Output of a DFT surrogate for materials that may not exist (not calculations)

Within ML-r²SCAN, TaNb3Sc4O16 (space group P-4m2) (temperature: 300) is found to have an isotope-pure κ_ph at T = 300 K, averaged over directions (BTE, r2SCAN) of 3.4 W m⁻¹ K⁻¹.
Within ML-r²SCAN, Zn2SnSiAs4 (space group I-4) (at 300 K) is found to have a k_L (no isotope scattering) of 16.0 W m⁻¹ K⁻¹.
BaLu2O4 (space group Fd-3m) (T/K = 300) was studied in ML-r²SCAN, where its k_L (no isotope scattering) equals 7.6 W m⁻¹ K⁻¹.
Gd2HgMnO6 (space group P2_1/c) (T/K = 300) was studied in ML-r²SCAN, where its k_L (no isotope scattering) equals 2.96 W m⁻¹ K⁻¹.
Within ML-r²SCAN, LaYGa2O6 (space group I-4) (at 300 K) is found to have a k_L (no isotope scattering) of 3.7 W m⁻¹ K⁻¹.
Tb3CuSiS7 (space group P6_3) (temperature: 300) was studied in ML-r²SCAN, where its isotope-pure κ_ph at T = 300 K, averaged over directions (BTE, r2SCAN) equals 2.30 W m⁻¹ K⁻¹.
Within ML-r²SCAN, strontium selenate (SrSeO4) (space group Pnma) (T/K = 300) is found to have a k_L (no isotope scattering) of 1.17 W m⁻¹ K⁻¹.
ZnFeF5 (space group P2_1/c) (T/K = 300) was studied in ML-r2SCAN+U, where its k_L (no isotope scattering) equals 2.16 W m⁻¹ K⁻¹.
Ag2SiSe3 (space group P21/c) (at 300 K) was studied in ML-r²SCAN, where its k_L (no isotope scattering) equals 0.36 W m⁻¹ K⁻¹.
La12MnO20 (space group I222) (at 300 K) was studied in ML-r2SCAN+U, where its k_L (no isotope scattering) equals 3.5 W m⁻¹ K⁻¹.
Within ML-r²SCAN, Zn3Se2S (space group Cc) (temperature: 300) is found to have an isotope-pure κ_ph at T = 300 K, averaged over directions (BTE, r2SCAN) of 15.9 W m⁻¹ K⁻¹.
MnCaO3 (space group P2/c) (T/K = 300) was studied in ML-r2SCAN+U, where its k_L (no isotope scattering) equals 5.0 W m⁻¹ K⁻¹.
Bi2SiO5 (space group C2/c) (at 300 K) was studied in ML-r²SCAN, where its k_L (no isotope scattering) equals 1.06 W m⁻¹ K⁻¹.
MgHgZn2Se4 (space group I-42m) (T/K = 300) was studied in ML-r2SCAN+rVV10, where its k_L (no isotope scattering) equals 2.41 W m⁻¹ K⁻¹.
SrInS3 (space group Cc) (T/K = 300) was studied in ML-r²SCAN, where its k_L (no isotope scattering) equals 0.97 W m⁻¹ K⁻¹.
Within ML-r2SCAN+rVV10, MnGa2Se2S2 (space group C2) is found to have an isotope-pure κ_ph at T = 300 K, averaged over directions (BTE, r2SCAN) of 8.4 W m⁻¹ K⁻¹.
Mn2Co4Si5O18 (space group Cmmm) (T/K = 300) was studied in ML-r2SCAN+U, where its k_L (no isotope scattering) equals 8.5 W m⁻¹ K⁻¹.
NaAlSn7P2 (space group P2_1/m) (temperature: 300) was studied in ML-r²SCAN, where its isotope-pure κ_ph at T = 300 K, averaged over directions (BTE, r2SCAN) equals 1.75 W m⁻¹ K⁻¹.
Within ML-r²SCAN, CaTi4(AsO4)6 (space group R-3) (at 300 K) is found to have a k_L (no isotope scattering) of 1.46 W m⁻¹ K⁻¹.
Ga3SiGe2H3Se3 (space group P1) was studied in ML-r²SCAN, where its isotope-pure κ_ph at T = 300 K, averaged over directions (BTE, r2SCAN) equals 7.6 W m⁻¹ K⁻¹.
KGeSbTe3 (space group P3m1) was studied in ML-r2SCAN+rVV10, where its isotope-pure κ_ph at T = 300 K, averaged over directions (BTE, r2SCAN) equals 0.91 W m⁻¹ K⁻¹.
Within ML-r2SCAN+rVV10, ordered Sr0.5Ca0.5Te (space group P-3) (T/K = 300) is found to have a k_L (no isotope scattering) of 4.8 W m⁻¹ K⁻¹.
Within ML-r2SCAN+U, ScTiVO4 (space group P4_122) (T/K = 300) is found to have a k_L (no isotope scattering) of 13.8 W m⁻¹ K⁻¹.
Within ML-r²SCAN, ordered Ba0.5Ca0.5O (space group P3_121) (T/K = 300) is found to have a k_L (no isotope scattering) of 2.85 W m⁻¹ K⁻¹.
K2Cd2TeO6 (space group C2/m) was studied in ML-r²SCAN, where its isotope-pure κ_ph at T = 300 K, averaged over directions (BTE, r2SCAN) equals 3.7 W m⁻¹ K⁻¹.
LiAc2AgO4 (space group P2_1) (temperature: 300) was studied in ML-r²SCAN, where its isotope-pure κ_ph at T = 300 K, averaged over directions (BTE, r2SCAN) equals 2.20 W m⁻¹ K⁻¹.
Within ML-r²SCAN, calcium metaplumbate (CaPbO3) (space group Pnma) is found to have an isotope-pure κ_ph at T = 300 K, averaged over directions (BTE, r2SCAN) of 3.03 W m⁻¹ K⁻¹.
RbMgAlAs2 (space group P2_1/c) was studied in ML-r²SCAN, where its isotope-pure κ_ph at T = 300 K, averaged over directions (BTE, r2SCAN) equals 3.2 W m⁻¹ K⁻¹.
Within ML-r²SCAN, LaSiAs2F (space group Pca2_1) (temperature: 300) is found to have an isotope-pure κ_ph at T = 300 K, averaged over directions (BTE, r2SCAN) of 3.7 W m⁻¹ K⁻¹.
SnMgO3 (space group I4/m) (temperature: 300) was studied in ML-r²SCAN, where its isotope-pure κ_ph at T = 300 K, averaged over directions (BTE, r2SCAN) equals 12.4 W m⁻¹ K⁻¹.
Within ML-r2SCAN+rVV10, Ra5Mn6Be4As4P6 (space group I4/mmm) is found to have an isotope-pure κ_ph at T = 300 K, averaged over directions (BTE, r2SCAN) of 3.5 W m⁻¹ K⁻¹.
Rh(TeO4)F (space group P-1) (T/K = 300) was studied in ML-r²SCAN, where its k_L (no isotope scattering) equals 15.3 W m⁻¹ K⁻¹.